Predictions of a model fitted to DFT for real and hypothetical materials (not simulated directly).

ML-HSE06 run on CsLu(O2)2 (I41/a) finished: clamped-ion dielectric permittivity ε(∞) = 2.77
ML-HSE06 run on SrCa2V3BiO12 (I41/amd) finished: clamped-ion dielectric permittivity ε(∞) = 3.89
ML-r2SCAN run on CaMgS2 (Pmmn) finished: clamped-ion dielectric permittivity ε(∞) = 4.88
ML-r2SCAN+rVV10 and HSE06 run on Cs3Na5HgSe8 (P42/mcm) finished: clamped-ion dielectric permittivity ε(∞) = 4.48
ML-r2SCAN run on Zn2In2O5 (R3m) finished: clamped-ion dielectric permittivity ε(∞) = 4.43
ML-HSE06 run on SrSc6Al3Au2F35 (P-1) finished: clamped-ion dielectric permittivity ε(∞) = 2.22
ML-r2SCAN+rVV10 and HSE06 run on SnI4 (Cmmm) finished: clamped-ion dielectric permittivity ε(∞) = 4.80
ML-r2SCAN run on Li3TbTe3 (R-3) finished: clamped-ion dielectric permittivity ε(∞) = 5.91